Estimates, from a fitted model

# ML-estimated band gap [electron volts]; ML-estimated thermal conductivity [W/m·K]
AlSe$_3$ | 1.73 1.63
KSb$_{0.3}$Bi$_{0.7}$S$_2$ | 1.23 0.66
H$_4$Pb$_3$C$_4$Cl$_4$O$_4$ | 4.11 0.98
Cs0.7Rb0.3SnBr2Cl | 2.17 0.398
PrNd$_2$BrO$_4$ | 4.04 2.15
Al0.85Ga0.15LiO2 (P41212) | 7.03 7.6
PH$_{12}$C$_4$Cl | 6.42 2.24
SbRhSe4 | 0.91 2.73
Cd0.04In0.98Te0.02As0.96 | 0.52 9.3
CdNaSb (#129) | 0.49 1.19
CuSb(PSe3)2 | 1.42 1.51
CsBiS$_6$ | 1.70 0.61
PdBr1.47Cl0.53 | 1.78 2.28
Al$_{0.54}$Ga$_{0.46}$N | 4.63 43.3
Ga4.386Cu0.981Ag0.02Se8.613 | 1.71 2.42
LiNb$_2$BiO$_7$ | 3.23 1.39
SnAsS$_3$ | 1.88 1.52
Ba$_3$Ti$_2$O$_5$F$_4$ | 3.60 1.89
Cs$_2$F$_3$I$_3$Sn | 1.86 0.58
Ge0.2Si0.8O2 (P3121) | 7.49 4.37
Pr$_{0.1}$Ho$_{0.9}$VO$_4$ | 3.67 6.9
Tl0.68In0.9Sn0.32Se2 | 1.52 0.422
Ba2YGaS5 (Cmc21) | 3.09 1.06
Sn0.001Sr0.999Se | 4.01 7.8